Rough figures, taken from calculations and perturbed at random.

If you need the energy change on segregation from the bulk for S for Si in plane 3 (site 2, with 1 Ge and 3 Si as neighbours) at a contact of amorphous Ti0.33(Si,Ge)0.67 on Si0.5Ge0.5, sample 4, approximate r2SCAN (Ansatz, unrelaxed) gives -0.51 eV.
The E_m (3D) for diffusion of interstitial O in bcc molybdenum (Im-3m), according to approximate r2SCAN, is about 0.1 eV.
The approximate HSE06 dopant energy difference (GaP interior minus Si interior) for O in an interfacial interstitial site of the GaP/Si(001) heterostructure (sheet concentration of 1.69×10¹⁴ atoms/cm²) is about 1.43 eV.
For a system consisting of the Mg(Hf)-C(O) complex in HfZrO₄ (HZO) (Pc, ordered mixed crystal), the approximate HSE06 metastable (3+/2+) triple donor level above the valence band is 1.67 eV.
Property: diffusion barrier in the (0 1 0) plane (upper limit); system: diffusion of interstitial Mo in polar orthorhombic hafnium oxide (Pca2₁, q=+2) (remark: If the spin changes on the way, to 2 unpaired electrons, the barrier in r2SCAN could be as low as 2.79 eV; If the spin changes on the way, to 2 unpaired electrons, the barrier in HSE06 could be as low as 2.98 eV); approximate r2SCAN value: 3.3 eV.
Modelling cubic GaN(110) on top of B3 BeTe(110) with approximate r2SCAN+rVV10 with HSE06 band edges, one finds that the conduction band step from BeTe to GaN is -1.4 eV.
Based on approximate r2SCAN, the energy to move the impurity from the Si₀.₂₅Ge₀.₇₅ interior to the germanium interior for substitutional Ga on Ge or Si sites at the Ge/Si₀.₂₅Ge₀.₇₅(001) interface (sheet concentration of 1.59×10¹⁴ atoms/cm²) (remark: the alloy is an ordered stand-in) is estimated at about -0.09 eV.
For the E(interstitial in Si₀.₇₅Ge₀.₂₅ bulk) − E(main interface site) for Cu in an interfacial interstitial site of the Si₀.₇₅Ge₀.₂₅/Si(001) heterostructure (sheet concentration of 1.69×10¹⁴ atoms/cm²) (remark: the alloy is an ordered stand-in), the approximate r2SCAN value is about 0.07 eV.
Note that the approximate r2SCAN+rVV10 with HSE06 band edges electron barrier height for hexagonal C(0001) on a trigonal AlPO₄(0001) substrate (remark: this method failed a lab check: a barrier's change between two metals on one substrate) is about 1.28 eV.
The entry for the N(O)-Mg(Al) complex in sapphire (alumina) records the approximate PBE0 (2+/+) double donor level above the valence band as about 2.0 eV.
Entry for As in hcp Co at 650 K: approximate r2SCAN E_seg,min = -0.36 eV.
For the energy change on moving the impurity from bulk silicon to the interface for Se_Ge or Se_Si at the Si₀.₅Ge₀.₅/Si(001) interface (sheet concentration of 1.69×10¹⁴ atoms/cm²) (remark: the alloy is an ordered stand-in), the approximate r2SCAN value is -0.08 eV.
Within approximate r2SCAN, the E_m (3D) for diffusion of interstitial C in WC-type tantalum nitride (P-6m2) comes to 2.8 eV.
